formula, symmetry, functional, estimated band gap [eV]
C20H36NiS8, "P-1, No. 2", ML-DFT-HSE06, 1.2